A fitted model's guesses for known or invented materials (not first-principles results).

compound; symmetry; system; theory; remark; result
BaTc/a-HfO2 stack; -; -; ML-r²SCAN; "a learned potential made the glass; this method failed a lab check"; Φm,eff 3.27 eV
non-crystalline boron magnesium zinc oxide (B0.38Mg0.35Zn0.27O1.19); -; -; ML-r2SCAN+rVV10; a learned potential made the glass; mass density ρm 3.38 g/cm^3
tetragonal MgSc2SnN4; I4/mmm; -; ML-r²SCAN; -; predicted band gap 1.40 eV
monoclinic K2Nb3SbO11; Pc; -; ML-r²SCAN; without LO-TO splitting; top zone-centre optical mode 929 cm^-1
hexagonal SrTa4Zn3Ge12; P6_3/mmc; -; ML-r²SCAN; -; incompressibility 110 GPa
non-crystalline SiMgTaON (19.2 at.% Si, 17.2 at.% Mg, 2.7 at.% Ta, 57.8 at.% O and 3 at.% N); -; -; an ML model of a learned potential; -; ρ_mass 3.13 g/cm^3
TiAsO4; Cm; neutral O vacancy, O-rich; ML-r2SCAN+U; -; defect formation enthalpy ΔHf 2.16 eV
Ag6NaF12; R-3; (11-20) surface; ML-r²SCAN; -; surface energy σ 0.32 J/m^2